Surrogate-model predictions:

an ML model of a dielectric-dependent hybrid with spin–orbit coupling run on interface of AgTaO3 with PbSnO3 on PrScO3(001) (remark: this method failed a lab check) finished: valence band offset (AgTaO3 relative to PbSnO3) = 0.06 eV
ML-r²SCAN run on hexagonal BiHf3P2 (space group P63/mmc) finished: ωp = 3.40 eV
ML-r2SCAN+rVV10 run on triclinic C13H10Cl2N2TiS (space group P-1) finished: effective mass of electrons = 11.3 m0
ML-r2SCAN+rVV10 with HSE06 band edges run on SnTe(100) (Fm-3m) with a GaSe(0001) (P-6m2) overlayer, lattice match 2 finished: valence band offset (GaSe relative to SnTe) = -1.31 eV